Surrogate-model predictions

ML-HSE06 hybrid DFT run on monoclinic HfO2, hafnium divacancy (V_{Hf}–V_{Hf}) finished: pair binding energy (V_{Hf}^× + V_{Hf}^× ⇌ (V_{Hf}–V_{Hf})^×, energy released on pairing) = 1.13 eV